# Values estimated by a neural network for materials that may not exist

Calculations on amorphous Ge54Ga9Sb5S32 with ML-r²SCAN+D3 (remark: a learned potential made the glass) yield a formation energy of -0.16 eV/atom.
Calculations on CaTeSiAu6 [P-31c] with ML-r2SCAN meta-GGA yield a predicted band gap of 0.00 eV.
With ML-r2SCAN meta-GGA, we obtain for Co and Sn on each other's sites in Co4SnTe8 [C2/m] (charge: 0) an energy to exchange two nearby atoms of 1.81 eV.
With ML-DD-RSH-CAM, we obtain for a Mg substitutional on Na in ordered Rb0.5Na0.5TaO3 [Amm2] (remark: further charges may be stable) a transition level above valence band (+1/0) of 4.76 eV.
Calculations on indium telluride chloride [P2_1/c] with ML-HSE06 hybrid DFT yield an electronic permittivity of 5.51.
Calculations on a H substitutional on O in lithium metagermanate [Cmc2_1] with ML-r²SCAN with HSE06 band edges (remark: further charges may be stable) yield a transition level above valence band (0/-1) of 4.03 eV.
Calculations on Sn(100) on YPO4(100) (zircon structure) with ML-r²SCAN+rVV10 with HSE06 band edges yield an electron barrier of 3.55 eV.
With ML-r2SCAN meta-GGA, we obtain for Li9Ti3Ga5Ag2O19 [Pm] (at a temperature of 300 K) an isotopically pure lattice thermal conductivity of 4.3 W/(m K).
Calculations on Tl2ReAgS4 [P1] with ML-r²SCAN+rVV10 yield a bulk modulus of 23.6 GPa.
Calculations on amorphous As13Se87 with ML-r²SCAN+rVV10 (remark: a learned potential made the glass) yield a density of 4.25 g/cm³.
With ML-r2SCAN meta-GGA, we obtain for a neutral vacancy on the N sublattice in Ba3GaN3 [P6_3/m] (N-rich) a formation energy of 0.83 eV.
With ML-HSE06 hybrid DFT, we obtain for the (-111) surface of K4MnVPoH8 [P1] (from the bulk band edges) an ionization energy of 3.55 eV.
Calculations on the In0.5625Ga0.4375As0.875P0.125/In0.5625Al0.4375As0.75Sb0.25 heterojunction on a (001) GaSb substrate with ML-HSE06 with spin–orbit coupling (remark: this method failed a lab check) yield an electron barrier from the first layer into the second of 0.49 eV.
Calculations on NaLiHf2Ta2V2N8 [P-1] with ML-r2SCAN meta-GGA yield a bulk modulus of 205 GPa.
With ML-r²SCAN+rVV10, we obtain for the (10-10) surface of CsNaAgSb [P-3m1] a surface energy of 0.39 J/m².
Calculations on the (100) surface of NdMnF6 [I-4] (from the bulk band edges) with ML-HSE06 hybrid DFT (remark: 4f levels left out) yield an ionization energy of 9.37 eV.